These calculated values have been blurred a little, so none is exact

formula & space group & case & functional & remark & result \\
\hline
alpha-aluminum(III) oxide & - & $\mathrm{N_{O}}$-$\mathrm{V_{Al}}$ complex & approximate DFT-HSE06 & N_O–v_Al can rearrange into a lower defect; v_Al can rearrange into a lower defect & binding energy of the complex ($\mathrm{N_{O}}^{×}$ + $\mathrm{V_{Al}}$′′′ -> ($\mathrm{N_{O}}$-$\mathrm{V_{Al}}$)′′′, energy cost of separating the pair) 0.53 eV \\
m-hafnium(IV) oxide & - & $\mathrm{F_{O}}$-$\mathrm{V_{O}}$ complex & approximate DFT-HSE06 & - & binding energy of the complex (Fermi energy at the conduction band edge, energy cost of separating the pair) 0.54 eV \\
Si2N2O & Cmc21 & F on O's site next to P on Si's site & approximate DFT-HSE06 & - & binding energy of the complex ($\mathrm{F_{O}}^{•}$ + $\mathrm{P_{Si}}^{•}$ -> ($\mathrm{F_{O}}$-$\mathrm{P_{Si}}$)$^{••}$, energy cost of separating the pair) -1.01 eV \\
4H-carborundum & - & $\mathrm{V_{C}}$-$\mathrm{H_{i}}$ complex & approximate DFT-HSE06 & - & binding energy of the complex (Fermi energy at mid-gap, energy cost of separating the pair) 2.33 eV \\